All results below come from a machine-learned surrogate that estimates what the named method would give; none is a calculation or measurement. Some random noise has been added.

Using surrogate DFT-HSE06, we find that the binding energy (isolated defects minus complex) for neutral defects for Be at the Ge position neighboring the Al interstitial (Be_Ge–Al_i) in zinc-blende Si0.5Ge0.5 (long-range-ordered alloy) is 2.2 eV.
With the surrogate DFT-HSE06 functional, the binding energy (positive if they attract) (between neutral defects) for the complex formed by an interstitial C atom and substitutional Ca on the Ge site in zinc-blende Si0.5Ge0.5 (an ordered alloy) works out to 1.80 eV.
The short answer is that the surrogate DFT-HSE06 E_b for neutral defects (isolated defects minus complex) for interstitial Co next to interstitial Cu in diamond-cubic Ge (Fd-3m) is 0.7 eV.
Estimated capture energy (drop in energy on adding one neutral interstitial to the neutral cluster) for the defect in diamond cubic Si (Fd-3m) made by adding interstitial W to a monovacancy with three Sn substituted in its first shell (surrogate DFT-HSE06): 2.21 eV.
Surrogate DFT-HSE06 predicts the total neutral-cluster binding energy for the vacancy-centred C2InV cluster in diamond-cubic Ge (Fd-3m) to be 1.3 eV.
In the case of a complex of one vacancy and one N and two In on adjoining lattice sites in Si, the total association energy (energy released when the vacancy and all dopants come together, all species neutral) from surrogate DFT-HSE06 is 5.61 eV.
Surrogate DFT-HSE06 | a dopant-vacancy complex of composition GeP3V in silicon (Si) (remark: all defects neutral) | total vacancy-dopant binding energy | about 5.61 eV
Modelling S on Ge's site next to interstitial Pd in diamond-cubic Ge (Fd-3m) with surrogate DFT-HSE06, one finds that the association energy (isolated defects minus complex) for neutral defects is 1.8 eV.
The surrogate DFT-HSE06 result for the pair binding energy (neutral defects, positive = bound) of the Fᵢ-Ba_Ge complex in zinc blende SiGe (chemically ordered alloy) is 1.9 eV.
